Estimated by a model fitted to DFT

ML-predicted r2SCAN+rVV10 predicts that the cubic RuAl(110)/tetragonal GeO2(100) interface (remark: this method failed a lab check: work of separation) has a work of separation of 2.85 J/m².
ML-predicted r2SCAN+rVV10 predicts that the cubic Fe(110)/hexagonal Ta2GaC(0001) interface has a work of separation of 5.31 J/m².
ML-predicted r2SCAN+rVV10 gives Fm-3m TbTe(100) on R3m Ga3PO7(11-20) (remark: this method failed a lab check: work of separation) a work of separation of 1.99 J/m².
ML-predicted r2SCAN+rVV10 gives Im-3m V(100) on I4/m Ti4O5(001) a work of separation of 2.8 J/m².